ScOsGe [#189]; ML-r2SCAN meta-GGA; ρ(300 K): 82 μΩ-cm
LaIr2BiSn [#107]; ML-PBEsol with spin–orbit coupling; ρ(300 K): 53 μΩ-cm
YZnIn [#189]; ML-r2SCAN meta-GGA; ρ(300 K): 34.9 μΩ-cm
BaCa4Zn5 [P4/mmm]; ML-r2SCAN meta-GGA; ρ(300 K): 25.3 μΩ-cm
Be2Mo [Pnnm]; ML-r2SCAN meta-GGA; ρ(300 K): 17.1 μΩ-cm
Ca2Mg9Au [#71]; ML-r2SCAN meta-GGA; ρ(300 K): 14.7 μΩ-cm
VReBe4 [#216]; ML-DFT (PBEsol); ρ(300 K): 27.3 μΩ-cm
Y3PdAu2 [#123]; ML-r2SCAN meta-GGA; ρ(300 K): 22.4 μΩ-cm
Ca3Mg4Ni7Sb4 [#107]; ML-DFT (PBEsol); ρ(300 K): 34.5 μΩ-cm
Hf3Al8Co4Si4Ru2 [#216]; ML-DFT (PBEsol); ρ(300 K): 81 μΩ-cm
Y3O2Te2 [#12]; ML-DFT (PBEsol); ρ(300 K): 66 μΩ-cm
Sc2MnCo7 [#120]; ML-DFT (PBEsol); ρ(300 K): 39.0 μΩ-cm
Ti3NbAl3 [#176]; ML-r2SCAN meta-GGA; ρ(300 K): 74 μΩ-cm
LaRh2Pd2C [#139]; ML-r2SCAN meta-GGA; ρ(300 K): 22.9 μΩ-cm
HfRhZn [#63]; ML-DFT (PBEsol); ρ(300 K): 18.1 μΩ-cm
Pd3Ni [#12]; ML-r2SCAN meta-GGA; ρ(300 K): 5.5 μΩ-cm